# Output of a DFT surrogate

ML-r²SCAN run on (31-1) C3Ti2V2 surface [#12] finished: workfunction = 4.14 eV
ML-r²SCAN run on B2LuSn2 [#127] finished: predicted band-gap energy = 0.00 eV
ML-r²SCAN+rVV10 run on monolayer WSSe (Se side down) on Ru(11-20) finished: unrelaxed work of adhesion = 1.43 J m⁻²
ML-r²SCAN with HSE06 band edges run on YIn3 on diamond(001) (remark: this method failed a lab check) finished: n-type Schottky barrier height = 4.34 eV
ML-r²SCAN run on Nb3ZrSi2 [I4/mmm] finished: predicted band-gap energy = 0.00 eV
ML-r²SCAN run on Cd3Y on amorphous SiO2 (remark: a learned potential made the glass) finished: unrelaxed W_sep = 0.76 J m⁻²
ML-HSE06 run on BaHg2Te3 [Cc], (010) surface, from the bulk band edges finished: E_vac − E_VBM = 5.18 eV
ML-HSE06 + SOC run on Ga0.5In0.5P/ZnSe0.625S0.375 heterojunction, (001) orientation, at the in-plane lattice constant of AlAs0.1875P0.8125 (remark: this method failed a lab check) finished: conduction band offset (ZnS0.375Se0.625 relative to In0.5Ga0.5P) = -0.02 eV
ML-r²SCAN+rVV10 with HSE06 band edges run on BiGaO3(001)/SnO2(100) heterostructure finished: valence band offset (BiGaO3 relative to SnO2) = 1.42 eV
ML-HSE06 run on Al2O5Sr2 [#46], F incorporated on the O sublattice (remark: further charges may be stable) finished: (+/0) CTL above the VBM = 4.30 eV
ML-r²SCAN+rVV10 run on bilayer TaVS4 (remark: this method failed a lab check) finished: W_sep = 0.334 J m⁻²
ML-r²SCAN+rVV10 with HSE06 band edges run on K(110) on BaF2(110) (fluorite structure) finished: n-type Schottky barrier height = 1.59 eV
ML-HSE06 on a learned potential's paths run on Eu4SeBr6 [Immm], Eu migration by the vacancy mechanism, charge: 2, path: the easiest finished: E_m = 1.46 eV
ML-r²SCAN+rVV10 run on (112) BiS2Tl surface [#15] finished: E_vac − E_VBM = 4.78 eV
ML-r²SCAN run on CaGaF6 [Fm-3m] finished: plasma frequency ω_p = 1.01 eV
ML-HSE06 run on C6H15Cl3N3P3 [#2] finished: predicted band-gap energy = 4.61 eV